According to ML-r2SCAN+rVV10 with HSE06 band edges, Al(111) on Na2O(111) (antifluorite structure) has an electron barrier of 2.10 eV.
At the ML-r2SCAN+rVV10 with HSE06 band edges level, Sn (100) on LiCl (001) shows an electron barrier of 4.02 eV.
According to ML-r2SCAN+rVV10 with HSE06 band edges, Na (110) on YAlO3 (001) has an electron barrier of 2.56 eV.
At the ML-r2SCAN+rVV10 with HSE06 band edges level, CuPd (110) on KMgF3 (110) shows an electron barrier of 3.88 eV.
According to ML-r2SCAN+rVV10 with HSE06 band edges, W (110) on GaPO4 (01−12) has an electron barrier of 2.50 eV.
At the ML-r2SCAN+rVV10 with HSE06 band edges level, Ni (001) on SnO2 (100) shows an electron barrier of -0.19 eV.
According to ML-r2SCAN+rVV10 with HSE06 band edges, Au(001) on BaO(001) (rock salt structure) has an electron barrier of 2.30 eV.
At the ML-r2SCAN+rVV10 with HSE06 band edges level, Zn (0001) on BeO (11−20) shows an electron barrier of 4.62 eV.
At the ML-r2SCAN+rVV10 with HSE06 band edges level, Ru (0001) on TiO2-terminated SrTiO3 (001) shows an electron barrier of 0.39 eV.
At the ML-r2SCAN+rVV10 with HSE06 band edges level, Au (111) on LiF (110) shows an electron barrier of 6.57 eV.
According to ML-r2SCAN+rVV10 with HSE06 band edges, Sn (100) on rutile-type GeO2 (100) has an electron barrier of -0.30 eV.
According to ML-r2SCAN+rVV10 with HSE06 band edges, Re (0001) on corundum-type In2O3 (0001) has an electron barrier of -0.37 eV.
At the ML-r2SCAN+rVV10 with HSE06 band edges level, Pt3Sn (111) on CaO (110) shows an electron barrier of 2.53 eV.
At the ML-r2SCAN+rVV10 with HSE06 band edges level, Tl (0001) on YOF (0001) shows an electron barrier of 2.44 eV.
At the ML-r2SCAN+rVV10 with HSE06 band edges level, Nb (110) on MgWO4 (010) shows an electron barrier of 0.51 eV.
At the ML-r2SCAN+rVV10 with HSE06 band edges level, Rh (001) on corundum-type Ga2O3 (0001) shows an electron barrier of 1.87 eV.